Estimates from a network trained on simulations for real and hypothetical materials (not first-principles results).

[ML-r²SCAN + SOC] orthorhombic RbNaAl2O9Sb2 (Pnma): spin-splitting coefficient α_CB = 0.0000 eV Å
[ML-r²SCAN + SOC] monoclinic Ag2CeK2S4 (C2/m): spin-splitting coefficient α_CB = 0.0000 eV Å
[ML-r²SCAN + SOC] rhombohedral RhScCl6 (R-3): spin-splitting coefficient α_CB = 0.0000 eV Å
[ML-r²SCAN + SOC] monoclinic ZrAgKSe3 (P2_1/m): spin-splitting coefficient α_CB = 0.0000 eV Å